Estimates, from a fitted model

Each compound, then its ML-estimated electrical resistivity [μΩ-cm]
Cu₀.₀₃₄Fe₀.₀₀₆PdTe₂ | 49.6
EuSn₁₂Ru₄ (Im3̄) | 175
Pd5CuP | 19.2
ErNi₂B₂Si | 50
Na₅Ba₃S (Pnma) | 43.2
TiGe0.06Si1.94 | 17.9
GeW | 97
AlB₂W₂ | 40.7